## Nb₂Pd₃ (I4/mmm)
ML-r2SCAN results
elastic constant (C12): 97 GPa

## ScCuS₂ (P2₁/c)
ML-r2SCAN results
vibrational free energy (298 K): -6 meV/atom

## GaAl₂P₃ (Cc), Mg dopant on an Al site (MgAl)
ML-r2SCAN with HSE06 band edges results
remark: further charges may be stable
transition level below conduction band (0/-1): 2.24 eV

## Ta₉Nb₄Ge₅P₆Os₆ (P3m1)
ML-r2SCAN results
mean sound speed: 3.23 km/s